Estimates from a network trained on simulations (not simulated directly):

ML-HSE06 predicts that As on S's site in YBiS6 [R32] (remark: further charges may be stable) has a (-/0) level relative to the valence band maximum of 0.80 eV.